Estimates for ideal, clean interfaces

According to surrogate r²SCAN+rVV10, the cubic ScPt3(111)/trigonal GaPO4(0001) interface (remark: this method failed a lab check: work of separation) has a work of separation of 2.25 J/m².

According to surrogate r²SCAN+rVV10, Fm-3m Ir(111) on P-31m Ta2N(0001) has a work of separation of 6.64 J/m².

According to surrogate r²SCAN+rVV10, the cubic Ir3Ge7(100)/orthorhombic Fe3C(110) interface has a work of separation of 2.83 J/m².

At the surrogate r²SCAN+rVV10 level, the cubic Yb(111)/tetragonal TiSb2(101) interface shows a work of separation of 1.84 J/m².

At the surrogate r²SCAN+rVV10 level, Pnma Co2Si(101) on P-3m1 Ge2Sb2Te5(0001) (remark: this method failed a lab check: work of separation) shows a work of separation of 1.71 J/m².

At the surrogate r²SCAN+rVV10 level, the FeB-type ZrGe(010)/tetragonal BaMoO4(101) interface (remark: this method failed a lab check: work of separation) shows a work of separation of 1.08 J/m².

According to surrogate r²SCAN+rVV10, the orthorhombic Cu2GeTe3(010)/tetragonal PrOI(001) interface (remark: this method failed a lab check: work of separation) has a work of separation of 0.2 J/m².

According to surrogate r²SCAN+rVV10, Pm-3m CuAu3(110) on P63/mmc Ru(0001) has a work of separation of 3.25 J/m².